CsK2PrSb2Te3O9 (Pmm2); ML-r2SCAN+rVV10; effective mass of electrons 0.60 m0
CsRbMgPb (P21/m), (10-1) surface, from the bulk band edges; ML-DFT (r2SCAN); IP 1.93 eV
GaAs1−xSbx (x = 0.5)/In0.875Ga0.125As0.6875P0.3125 heterojunction on a (001) InP substrate; ML-HSE06 with spin–orbit coupling (remark: this method failed a lab check); valence-band edge of GaAs0.5Sb0.5 above that of In0.875Ga0.125As0.6875P0.3125 0.42 eV
Lu2ScSi36 (P-3m1); ML-DFT (r2SCAN); bulk modulus B0 93 GPa
BaSrPd2 (Amm2), (140) surface; ML-DFT (r2SCAN); γ_surf 0.57 J m⁻²
Sn9Sb6OSe2 (2 0 -1) (Cm); ML-DFT (r2SCAN); γ_surf 0.27 J m⁻²
cobalt osmium gallium antimonide (Co2Os5Ga4Sb4) (C2/m), (0 0 1) slab; ML-RPBE; DFT (RPBE) adsorption energy for C* 2.54 eV
Al0.625Ga0.375As0.125Sb0.875/InxGa1−xAs (x = 0.5) heterojunction on a (001) GaSb substrate; ML-HSE06 with spin–orbit coupling (remark: this method failed a lab check); valence-band edge of Al0.625Ga0.375As0.125Sb0.875 above that of In0.5Ga0.5As 0.09 eV
ZnV2O6 (001) (C2/m)/Ba2ZnN2 (101) (I4/mmm) interface; ML-r2SCAN+rVV10 (remark: this method failed a lab check); interface separation energy 1.22 J m⁻²
VCl3·6H2O (R-3c); ML-DFT (r2SCAN); κL (avg., isotopically pure, 300 K, r2SCAN-BTE) 1.55 W/(m·K)
GeAsS (Pnna), P-for-S substitution (P_{S}), at the defect's most favorable μ limit; ML-r2SCAN+rVV10 with HSE06 band edges (remark: further charges may be stable); formation energy (EF = Eg/2) 1.01 eV
NbCu3Te2S2 (Cmm2), S-on-Te antisite (S_{Te}), at the defect's most favorable μ limit; ML-r2SCAN with HSE06 band edges (remark: further charges may be stable); formation energy (EF = Eg/2) 0.12 eV